# A fitted model's guesses for real and hypothetical materials

* BiInO3/Ba0.5Pb0.5TiO3 on Ba0.5Pb0.5TiO3(001): an ML model of a dielectric-dependent hybrid+SOC (remark: this method failed a lab check) electron barrier from the first layer into the second -0.94 eV
* Al5P6 in P63/mcm, P migration by the vacancy mechanism, path: the easiest: ML-r2SCAN on a learned potential's paths migration barrier 1.12 eV
* Ba<sub>3</sub>Na<sub>2</sub>SrMg<sub>3</sub>Os<sub>2</sub>O<sub>13</sub> in P1: ML-r2SCAN hole mass 6.8 m_e
* BaGdAgTe<sub>3</sub> in Cmcm, substitutional nitrogen impurity at the tellurium site: ML-DD-RSH-CAM (remark: further charges may be stable) transition level above valence band (0/-1) 0.03 eV
* KNa<sub>3</sub>Ag<sub>2</sub>P<sub>2</sub> in Pm: ML-HSE06 electronic permittivity 7.38
* PtSe<sub>2</sub> in Cmce, (110) surface plane: ML-r2SCAN+rVV10 surface energy 0.71 J/m²
* SiB<sub>2</sub>CS<sub>2</sub> in P3m1: ML-r2SCAN static dielectric constant 7.3
* Ni<sub>2</sub>B(110) [I4/mcm] covered by Nb(110) [Im-3m]: ML-r2SCAN+rVV10 (remark: this method failed a lab check) work of separation 4.96 J/m²
* Th<sub>2</sub>Se<sub>5</sub> in Pbcn, substitutional nitrogen impurity at the selenium site: ML-DD-RSH-CAM (remark: further charges may be stable) transition level above valence band (0/-1) 0.00 eV
* TiSi<sub>2</sub>(010) [Fddd] covered by LaS(100) [Fm-3m], fit 3: ML-r2SCAN+rVV10 (remark: this method failed a lab check) work of separation 1.55 J/m²
* ZnBeSe<sub>2</sub> in Cm, evaluated at temperature T = 300 K: ML-r2SCAN isotopically pure lattice thermal conductivity 18.5 W/(m K)
* Li2Co3TeS6 in Pm: ML-r2SCAN formation energy -0.61 eV per atom
* Fm-3m NaI(110) on R3m GeTe(11-20): ML-r2SCAN+rVV10 (remark: this method failed a lab check) work of separation 0.32 J/m²
* Ge<sub>2</sub>SiAs<sub>2</sub> in C2/m: ML-r2SCAN+rVV10 electron effective mass 0.29 electron masses
* CdSO4·H2O in #15, (111) surface, from the bulk band edges: ML-HSE06 ionization energy 8.75 eV
* Na<sub>2</sub>HgIn<sub>2</sub>S<sub>5</sub> in Cm, substitutional lanthanum impurity at the mercury site: ML-HSE06 (remark: further charges may be stable) transition level above valence band (+1/0) 1.87 eV
* Mn4Ga3Fe6Ni3Ir6 in Amm2: ML-r2SCAN plasma frequency 3.08 eV
* BaLa<sub>2</sub>Bi<sub>2</sub>Ir<sub>4</sub>O<sub>17</sub> in P1: ML-r2SCAN mean linear thermal expansion at 300 K 7.7 ppm/K
* SiO<sub>2</sub>–MnSb interface: ML-r2SCAN (remark: a learned potential made the glass; this method failed a lab check) effective work function 4.56 eV
* amorphous SiO<sub>2</sub>/HfO<sub>2</sub> gate stack with 50% Be–50% Ge oxide dipole layer: ML-r2SCAN (remark: a learned potential made the glass; this method failed a lab check; the HfO2 is largely crystalline) threshold shift 0.089 V
* BiAlCl6 in P21/c: ML-r2SCAN+rVV10 electron effective mass 3.4 electron masses
* melt-quenched amorphous Si0.77La0.23Ox: ML-r2SCAN (remark: a learned potential made the glass) formation energy -3.10 eV/atom
* Nb in Im-3m, dilute Sb solute: ML-r2SCAN heat of solution from its element -1.06 eV
* B impurity in HCP Co at T = 850 K: ML-r2SCAN free energy of segregation to grain boundaries -1.27 eV
* Zr<sub>3</sub>W<sub>2</sub> in I4/mmm, (105) surface plane: ML-r2SCAN+rVV10 surface energy 2.26 J/m²
* NaZnP in F-43m: ML-r2SCAN electronic permittivity by r2SCAN 8.5
* Cd<sub>2</sub>Be<sub>8</sub>PoTe<sub>9</sub> in Pm, fluorine interstitial: an ML model of the study of a defect (r2SCAN+rVV10, against HSE06's band edges) (remark: further charges may be stable) defect's formation energy in mid-gap, under the growth that favours it 0.96 eV
* PbSn<sub>3</sub>Te<sub>4</sub> in Pm-3m: ML-r2SCAN+rVV10 formation energy -0.34 eV per atom
* CaMoC<sub>3</sub> in P2<sub>1</sub>/m, neutral missing molybdenum atom, Mo-rich growth conditions: ML-r2SCAN formation energy 3.27 eV
* AcCl<sub>3</sub> in P6<sub>3</sub>/m, substitutional oxygen impurity at the chlorine site: ML-r2SCAN+rVV10 with HSE06 band edges (remark: further charges may be stable) transition level above valence band (+1/0) 1.43 eV
* interface of Ba<sub>0.5</sub>Pb<sub>0.5</sub>TiO<sub>3</sub> with Ca<sub>0.5</sub>Pb<sub>0.5</sub>SnO<sub>3</sub> on a (001) PrScO<sub>3</sub> substrate: an ML model of a dielectric-dependent hybrid+SOC (remark: this method failed a lab check) hole barrier from the first layer into the second 0.15 eV
* K<sub>2</sub>PtS<sub>2</sub> in P4<sub>2</sub>/mcm: ML-r2SCAN formation energy -1.09 eV per atom